Estimates, from a fitted model

# ML-estimated fundamental gap [eV]; ML-estimated thermal conductivity [W/(m K)]; ML-estimated Vickers hardness [gigapascals]; ML-estimated atomic volume [Å³]; ML-estimated highest optical phonon frequency [THz]
ScInO2, 1.76 5.1 5.6 14.3 17.0
Cs₆K₂Sc₂PdI₁₈, 1.64 0.39 0.76 45 6.27
YbAlSnO₄, 2.80 3.3 7.9 13.4 23.3
Rb₄CuSb₂Cl₁₂ (C2/m), 1.31 0.50 1.00 30 9.30
K₃Na₂Ge₂Sb₃, 0.87 0.9 1.67 32 7.29
Cs₂RuBr₆, 1.46 0.56 0.91 34 7.19
Ca3Si2O5F4, 8.00 2.6 5.4 12.5 29.1
GdInMg2Se5, 2.14 1.2 2.37 25 8.61